pretty sure the ML-estimated bandgap of LiGdS2 is 3.57 electron volts

Na0.06LiAg0.94Se4Al2 displays an ML-estimated band gap of 2.9 electron volts.

The ML-estimated bandgap exhibited by Sb2Se2.89S0.11 is 1.1 electron-volts.

OK so NaSb0.3Nb2.7O8 has an ML-estimated energy gap of 3.19 eV.

Per our discussion, K2Zn2.7Ni0.3Se4O12 has an ML-estimated bandgap of 4.2 electron-volts.

Here we consider CsEuF0.03Cl2.97, which has an ML-estimated band-gap energy of 2.88 electron volts.

Table 1. Selected properties of NaGaSe2. ML-estimated E_g: 2.0 eV

Thanks — so Tm2CuFe4O10 has an ML-estimated bandgap of 2.29 electron volts, right?

This thesis concerns In5Sb3S12, which has an ML-estimated bandgap of 1.86 eV.

The ML-estimated band gap of Cs2CuAsSe4 is 0.48 eV.

Sample: BaBr1.9Cl0.1. Known ML-estimated band-gap energy: 6.1 eV.

The ML-estimated band-gap energy of cubic Sr0.75Ba2.25BiN [No. 221] is close to 0.87 eV.

AgBiMo0.85S0.15WO8 has an ML-estimated band-gap energy of 2.87 eV at room temperature.

Property summary for Cs4KGeAs3: ML-estimated bandgap, 0.99 eV.